Calculated results with some random noise added

Task: estimate the approximate HSE06 hybrid DFT result for the NV center (V_{C}–N_{C}) in cubic diamond (C).
Answer: binding energy (positive if they attract) (between neutral defects) 4.5 eV

Q: What does approximate HSE06 hybrid DFT give for the vacancy-Be pair (V_{Ga}–Be_{Ga}) in CuAu-type GaInAs2 (alloy with ordered site occupancy) (remark: Be_Ga–v_Ga(0) can rearrange into a lower defect; the host may rearrange around Be_Ga–v_Ga(0); Be_Ga–v_Ga can rearrange into a lower defect; v_Ga can rearrange into a lower defect)?
A: The binding energy (positive if they attract) (Be_Ga(-1) + v_Ga(-1) + 2 h⁺ → Be_Ga–v_Ga(0)) is 0.38 eV.

Task: estimate the approximate HSE06 hybrid DFT result for the P-Be pair (P_{Si}–Be_{Si}) in 4H-SiC.
Answer: binding energy (positive if they attract) (between neutral defects) 3.5 eV

Q: What does approximate HSE06 hybrid DFT give for the Y-Hf pair (Y_{Zr}–Hf_{Zr}) in monoclinic ZrO2?
A: The binding energy (positive if they attract) (Hf_Zr(0) + Y_Zr(0) → Hf_Zr–Y_Zr(0)) is 0.15 eV.